Learned estimates of DFT results (not first-principles results)

Compound; Functional; Remark; φBn [eV]
interface between Ti2Cu3 and GaN(10-10); ML-r2SCAN with HSE06 band edges; this method failed a lab check; 0.6
Ni3B on Si(110), with segregated Se; ML-r2SCAN with HSE06 band edges; this method failed a lab check; 0.4